ML-r2SCAN gives Re3B in contact with GaSb(110) an interface energy of 1.68 J/m².
ML-r2SCAN+rVV10 gives neutral V_Se in HfK4Se4 [No. 121] (at the Se-rich extreme) a formation energy of 4.62 eV.
ML-r2SCAN with HSE06 band edges gives Tb vacancy in TbPO4 [I41/amd] (in the growth that favours it most) (remark: further charges may be stable) a formation energy with Fermi level in mid gap of 0.34 eV.
ML-r2SCAN+rVV10 with HSE06 band edges gives a P42/nmc ZrO2(001)/R-3m B6As(10-11) heterostructure a valence offset (film less substrate) of -2.64 eV.
ML-HSE06 predicts that the (010) surface of Ni3O8Ta2 [No. 64] (from the bulk band edges) has an ionization energy of 8.26 eV.
ML-r2SCAN predicts that C21NaSr [No. 189] has a shear modulus of 91 GPa.
ML-r2SCAN gives Sr2Al7Si [P-4m2] a formation energy of -0.23 eV/atom.
ML-r2SCAN+rVV10 with HSE06 band edges predicts that monolayer MoSe2 on Ti2CCl2 (remark: this method failed a lab check) has an electron barrier of 0.92 eV.
ML-r2SCAN gives the (10-11) surface of B2GdOs3 [No. 191] a work function of 4.12 eV.
ML-r2SCAN+rVV10 gives Ta(110) on N-ended MoN(11−20) (δ-MoN structure) (remark: this method failed a lab check) a work of separation of 4.47 J/m².
ML-r2SCAN predicts that CoAl2Si [Pnma] has a formation energy of -0.28 eV/atom.
ML-HSE06 gives Sb_Ga in CdGaSb3 [No. 33] (remark: further charges may be stable) a transition level above valence band (+1/0) of 0.50 eV.
ML-r2SCAN gives Mg3Si deposited on amorphous Al2O3, interfacial oxygen 2 nm⁻² (remark: a learned potential made the glass; this method failed a lab check) an effective work function of 3.30 eV.
ML-r2SCAN with HSE06 band edges predicts that Fe on InAlP2(001) (remark: this method failed a lab check) has an electron barrier of 1.08 eV.
ML-r2SCAN+rVV10 gives Nb(110) on MgTiO3(0001) (ilmenite structure) (remark: this method failed a lab check) a work of separation of 1.81 J/m².
ML-r2SCAN+rVV10 with HSE06 band edges gives Pd(110)/1L-BiOBr (remark: this method failed a lab check) an electron barrier of -0.22 eV.
ML-r2SCAN predicts that Ru11W [No. 71] has a formation energy of 0.03 eV/atom.
ML-r2SCAN with HSE06 band edges gives interstitial O in NbO(AsO4) [P4/n] (remark: further charges may be stable) a transition level above valence band (+1/0) of 2.25 eV.
ML-r2SCAN+rVV10 gives Fe(110)/1L-GaS a unrelaxed work of separation of 1.14 J/m².
ML-r2SCAN+rVV10 with HSE06 band edges predicts that Pnnm CrB4(001) on R-3m Ba3Nb2O8(01-12) (remark: this method failed a lab check) has an electron barrier of 2.11 eV.
ML-r2SCAN predicts that the (01-12) surface of Al2Mg [No. 148] has a work function of 3.86 eV.
ML-r2SCAN predicts that C32Hf25RuZr6 [No. 221] has a shear modulus of 188 GPa.
ML-r2SCAN+rVV10 gives the (001) surface of Fe3Ge9Ru6Zr2 [No. 10] a surface energy of 1.75 J/m2.
ML-r2SCAN+rVV10 gives Al4As2Se3 [No. 8] a mean electron effective mass of 0.37 m_e.
ML-r2SCAN predicts that Sc3CoC4 in contact with CdSe(0001) has an interface energy of -1.30 J/m².
ML-HSE06+SOC gives the junction between InxGa1−xP (x = 0.3125) and InxGa1−xP (x = 0.25) on AlAs0.4375P0.5625(001) (remark: this method failed a lab check) a hole barrier from the first layer into the second of 0.02 eV.
an ML model of the study of adsorption in HSE06 (starting from r2SCAN's structures) predicts that the (100) surface of Ga3Al8NO18 [P21/m] has an adsorption energy of H by HSE06 of -0.85 eV.
ML-r2SCAN+rVV10 with HSE06 band edges predicts that Im-3m K(110) deposited on P41212 SiO2(100) (remark: this method failed a lab check) has an electron barrier of 2.01 eV.
ML-r2SCAN+rVV10 predicts that CsLaSnBr6 [P312] has a formation energy of -1.71 eV/atom.
ML-r2SCAN predicts that CuNaO4P [No. 64] has a mean electron effective mass of 14.6 m_e.
ML-DD-RSH-CAM predicts that I on S's site in Ba5Te4S [Immm] (remark: further charges may be stable) has a transition level above valence band (+1/0) of 2.80 eV.
ML-r2SCAN predicts that the (012) surface of Fe13Si2 [No. 2] has a surface energy of 2.46 J/m2.